Machine-learning estimates, not calculations

formula	functional	remark	work of separation W_sep [J m⁻²]
monoclinic Ni3Sn4(001)/orthorhombic SrNbO3(010) interface	surrogate r²SCAN+rVV10	-	1.7
I-4 Zr3Te(110) on Pm-3m SrTl(110)	surrogate r²SCAN+rVV10	-	2.1
Pa-3 FeS2(100) on I-4 Cu2ZnSnS4(001)	surrogate r²SCAN+rVV10	-	0.9
cubic Pd3Sn(100)/C15 ZrW2(100) interface	surrogate r²SCAN+rVV10	-	5.1
Pm-3m NbIr3(110) on I4/mmm In(101)	surrogate r²SCAN+rVV10	-	3.6
hexagonal WC(10-11)/hexagonal Ti(10-10) interface	surrogate r²SCAN+rVV10	-	4.9
monoclinic Pd7Se2(001)/hexagonal Hf5Ge3(10-10) interface	surrogate r²SCAN+rVV10	-	4.1
tetragonal Hf2Si(001)/orthorhombic P(010) interface	surrogate r²SCAN+rVV10	this method failed a lab check: work of separation	3.2